Read every value below as a machine-learned estimate of what the stated method would give, not as a calculation or measurement. Some random noise has been added.

For the minimum segregation energy (interface minus semiconductor interior, at the most favourable site) of the YSe/Si(001) heterointerface hosting a single N atom replacing Si (remark: an idealized interface), ML-estimated r2SCAN yields -1.91 eV.
[ML-estimated r2SCAN] The interfacial segregation energy (energy at the preferred interface site, taking the semiconductor interior as zero) for a single vanadium interstitial at the plane of contact between Yb and Si(111) (remark: an idealized interface) is -1.51 eV.
For a system consisting of the NiSi/Ge(001) heterointerface hosting a single N interstitial (remark: an idealized interface), the ML-estimated r2SCAN interfacial segregation energy is -1.92 eV.
The ML-estimated r2SCAN result for the interfacial dopant segregation energy of substitutional Se at the Si(001) face beneath a layer of BaSi (remark: an idealized interface) is -3.1 eV.
The ML-estimated r2SCAN functional places the dopant segregation energy (best interface site relative to the semiconductor interior, negative if the interface is preferred) for substitutional C on the Si site located at the Si(111)/Sb boundary (remark: an idealized interface) at 0.4 eV.
The short answer is that the ML-estimated r2SCAN dopant segregation energy for a substitutional Al atom at the SiGe(001) face beneath a layer of amorphous Al0.6Hf0.4O1.7 (remark: an idealized interface; a learned potential made the glass) is -0.8 eV.
The table lists the ML-estimated r2SCAN segregation energy (dopant energy at the best interface site minus that inside the semiconductor) for Au at an interstitial site at the Si(110) face beneath a layer of Au (remark: an idealized interface) as -3.02 eV.
